The (013) face of SrLaAuTe<sub>3</sub> [Pnma] was studied in ML-r2SCAN+rVV10, where its specific surface energy equals 0.55 J m⁻². Within ML-DFT-r2SCAN, the (100) face of TaNb<sub>5</sub>Sb<sub>6</sub>S<sub>2</sub> [Pm] is found to have a specific surface energy of 0.92 J m⁻². The (021) face of Ca<sub>2</sub>LaGa<sub>5</sub> [Pm] was studied in ML-DFT-r2SCAN, where its specific surface energy equals 0.92 J m⁻². The (11-2) face of CaZn<sub>11</sub>Al [C2/m] was studied in ML-DFT-r2SCAN, where its specific surface energy equals 0.94 J m⁻². The (011) face of CsKMgAsAu [P2] was studied in ML-DFT-r2SCAN, where its specific surface energy equals 0.26 J m⁻². The (103) face of La<sub>2</sub>ScZrO [P4/mmm] was studied in ML-DFT-r2SCAN, where its specific surface energy equals 1.10 J m⁻². Within ML-r2SCAN+rVV10, the (11-2) face of CsB<sub>3</sub>Se<sub>5</sub> [P2<sub>1</sub>/c] is found to have a specific surface energy of 0.26 J m⁻². The (001) face of MgScInTe<sub>3</sub> [Cmcm] was studied in ML-DFT-r2SCAN, where its specific surface energy equals 0.21 J m⁻². The (001) face of Zr<sub>3</sub>RhN [Cmcm] was studied in ML-DFT-r2SCAN, where its specific surface energy equals 2.08 J m⁻². Within ML-DFT-r2SCAN, the (100) face of V<sub>2</sub>MnSn [P4<sub>2</sub>/mmc] is found to have a specific surface energy of 1.64 J m⁻². The (131) face of RbLaSnSe<sub>3</sub> [C2] was studied in ML-r2SCAN+rVV10, where its specific surface energy equals 0.39 J m⁻². The (131) face of Li<sub>3</sub>CdPt<sub>6</sub> [Cmmm] was studied in ML-DFT-r2SCAN, where its specific surface energy equals 1.37 J m⁻². The (110) face of Cs<sub>2</sub>MnSe<sub>2</sub> [Ibam] was studied in ML-DFT-r2SCAN, where its specific surface energy equals 0.18 J m⁻². The (100) surface of Y3Rh4 [P4/mcc] was studied in ML-DFT-r2SCAN, where its specific surface energy equals 1.60 J m⁻². The (-111) face of Nb<sub>48</sub>Sn<sub>15</sub>Sb [P1] was studied in ML-DFT-r2SCAN, where its specific surface energy equals 2.00 J m⁻². Within ML-DFT-r2SCAN, the (101) face of ZnRu [P4/mmm] is found to have a specific surface energy of 1.63 J m⁻².